ML-r2SCAN predicts that LaHfNi4Al2 (space group P-6m2) has an interband contribution to ε_2 at 1.25 eV of 20.3.

ML-r2SCAN predicts that CsBeZrS₃ (space group #160) has a density of 3.90 g/cm3.

ML-r2SCAN+rVV10 predicts that Ca₆Sb₃O₂ (space group #139) has a DOS at E_F of 0.408 per eV per atom.

ML-r2SCAN gives LaZrAuGe₃ (space group #69) a stiffness matrix element C33 of 176 GPa.